Neither calculated nor measured, every value below is a machine-learned model's estimate of what the named method would find. Some random noise has been added.

Applied to Cl on the O sublattice immediately neighbouring a single Na atom replacing Ge in GeO2 (P42/mnm), ML-estimated HSE06 gives the defect-pair binding energy (all species neutral, positive for attraction) as 4.56 eV.
For Cu(111) bonded to MoSi-ended Mo3Si(001) (A15 structure) with Cl at 1/4 monolayer coverage in between (remark: not checked against measurements), we find the ML-estimated r2SCAN interfacial work of separation (both surfaces relaxed, impurity retained by the one that binds it more strongly) to be 0.11 J/m2.
The ML-estimated r2SCAN prediction for the relaxed work of separation (impurity left on the energetically preferred surface) of the interface between In(101) and C40-type NbSi2(0001) containing O at a coverage of 0.56 ML (remark: not checked against measurements) is about 0.62 J/m².
ML-estimated r2SCAN work of separation (relaxed separated slabs minus the joined interface, per unit area, with the impurity on its preferred side) for Ir(111) bonded to B-type pentoxide-type Ta2O5(110) with O at a dose of 1.1e15 cm^-2 in between (remark: not checked against measurements): 0.0 J/m².
Using ML-estimated HSE06, we find that the neutral-pair binding energy (positive when the pair is more stable than its separate neutral parts) for a defect pair in zinc-blende ZnSe with In substituting for Zn next to Fe at a site normally held by Zn is about 1.0 eV.
The ML-estimated r2SCAN+rVV10 functional places the relaxed separation work (lower of the values for leaving the impurity on the film or on the substrate) for Os(0001) on caesium chloride-type RuSi(110) with 11.9 C atoms per square nanometre trapped beneath the film (remark: this method has passed no lab check, and failed one on pairs that react) at about 3.2 J/m2.
Note that the ML-estimated r2SCAN segregation energy per atom (most stable interface position minus a position inside the semiconductor) for P on the Si sublattice in the interfacial region of Hf3Si2/Si(001) (remark: an idealized interface) is about -1.3 eV.
Estimated interface segregation energy (referenced to the dopant inside the semiconductor, negative if the best interface site attracts it) for one Au atom in an interstitial position at the junction of W (bcc) and Si(001) (remark: an idealized interface) (ML-estimated r2SCAN): -2.64 eV.
The ML-estimated r2SCAN dopant segregation energy (best interface site relative to the semiconductor interior, negative if the interface is preferred) for an extra Zr atom between lattice sites placed at the Nb3Ge-on-Si(001) interface (remark: an idealized interface) is about -3.78 eV.
Q: What is the ML-estimated HSE06 pair binding energy (energy of the isolated neutral defects minus that of the neutral pair) for interstitial Co and a substitutional Ta atom side by side in germanium? A: 1.27 eV.
Based on ML-estimated HSE06, the neutral complex binding energy for SiGe containing the Zr interstitial and the Ag-on-Ge substitution as nearest neighbours is estimated at 2.20 eV.
The ML-estimated HSE06 functional places the total binding energy (fully separated minus clustered, neutral charge states throughout) for the Al3ZnV cluster in silicon at 5.0 eV.
Evaluating the segregation energy (negative when the best interface site is more stable than a site inside the semiconductor) for an interface between Hf5Si3 and SiGe(110) containing one Ta atom in an interstitial position (remark: an idealized interface) with ML-estimated r2SCAN gives -1.62 eV.
What does ML-estimated HSE06 give for the interstitial trapping energy of one F atom in an interstitial position bound to a cluster of four Sn substituted next to a vacancy in silicon (remark: all defects neutral)? 1.3 eV.
